# Output of a DFT surrogate for materials that may not exist (not simulated directly)

When a cubic SrO(100)/orthorhombic SrGd2O4(101) junction is calculated with ML-r²SCAN+rVV10 with HSE06 band edges (remark: 4f levels left out), the hole barrier from SrO into SrGd2O4 is 0.42 eV.
We ran ML-r²SCAN+U on Bi4NiCu2ZnO10 (space group P2/c) and found that its heat of formation is -1.20 eV per atom.
When WSiO5 (space group Pnma) (temperature: 300) is calculated with ML-r²SCAN, the lattice contribution to the thermal conductivity at room temperature (directional average, single isotope per element, r2SCAN + BTE) is 5.8 W/m·K.
We ran ML-r²SCAN+rVV10 with HSE06 band edges on Te-site Br (BrTe) in lithium telluride Li2Te3 (space group Pnma) (remark: further charges may be stable) and found that its charge-state transition level (0/−) referenced to the VBM is 0.57 eV.
We ran ML-revTPSS on Co16Zr15TiGe12Si4 (space group I-43m) and found that its heat of formation is -0.76 eV per atom.
When NbBe6Mg3C2N5 (space group P21/m) is calculated with ML-r²SCAN, the bulk modulus B0 is 198 GPa.
When the interface between Bi(0001) and rock salt-type TiN(110) is calculated with ML-r²SCAN+rVV10 (remark: this method failed a lab check), the work of separation is 1.18 J m-2.
When the interface between Os(0001) and rhombohedral trifluoride-type AlF3(11−20) is calculated with ML-r²SCAN+rVV10 with HSE06 band edges, the n-type barrier height is 2.42 eV.